Learned estimates of DFT results for materials that may not exist

- amorphous Sb27S73: ML-HSE06 (remark: a learned potential made the glass) estimated gap without tail states 1.93 eV